Estimated by a model fitted to DFT

estimated r2SCAN+rVV10 run on In (101)/FeAs2 (001) (remark: this method failed a lab check: work of separation) finished: ideal work of separation = 1.7 J/m2
estimated r2SCAN+rVV10 run on LaMg (110)/FeNi (101) finished: ideal work of separation = 2.84 J/m2
estimated r2SCAN+rVV10 run on P-3m1 Ta2C(0001) on P63/mmc Ti(0001) finished: ideal work of separation = 5.09 J/m2
estimated r2SCAN+rVV10 run on P63/mmc Ti2GaN(0001) on C2/c CaAl4O7(100) (remark: this method failed a lab check: work of separation) finished: ideal work of separation = 2.16 J/m2
estimated r2SCAN+rVV10 run on Pd(111) on PtSi(011) (MnP structure) (remark: this method has passed no lab check, and failed one on pairs that react) finished: ideal work of separation = 3.69 J/m2
estimated r2SCAN+rVV10 run on Re (10-11)/AlGaN2 (100) [wurtzite (11-20)] (remark: this method failed a lab check: work of separation) finished: ideal work of separation = 3.08 J/m2
estimated r2SCAN+rVV10 run on Mo3Ga (100)/Ru4Si3 (001) finished: ideal work of separation = 4.64 J/m2
estimated r2SCAN+rVV10 run on Pt (111)/NiSi (011) finished: ideal work of separation = 4.05 J/m2
estimated r2SCAN+rVV10 run on CuAu (101)/PbWO4 (101) (remark: this method failed a lab check: a work of adhesion's change between two substrates) finished: ideal work of separation = 0.55 J/m2
estimated r2SCAN+rVV10 run on Bi2OS2 (001)/RbNdS2 (10-11) finished: ideal work of separation = 0.28 J/m2
estimated r2SCAN+rVV10 run on Pnma Co2Si(001) on Pn-3m Ag2O(100) (remark: this method failed a lab check: work of separation) finished: ideal work of separation = 3.2 J/m2
estimated r2SCAN+rVV10 run on Co2B (211)/Bi (0001) finished: ideal work of separation = 1.5 J/m2
estimated r2SCAN+rVV10 run on HfGe2 (010)/ThRh3 (110) finished: ideal work of separation = 4.17 J/m2
estimated r2SCAN+rVV10 run on P4/nmm InBi(001) on R-3c Al2O3(11-23) (remark: this method failed a lab check: work of separation) finished: ideal work of separation = 0.63 J/m2
estimated r2SCAN+rVV10 run on Im-3m Cr(111) on F-43m BeTe(111)B (remark: this method failed a lab check: work of separation) finished: ideal work of separation = 2.04 J/m2
estimated r2SCAN+rVV10 run on Pm-3n Nb3Ge(111) on I4/mcm CoSn2(100) finished: ideal work of separation = 2.97 J/m2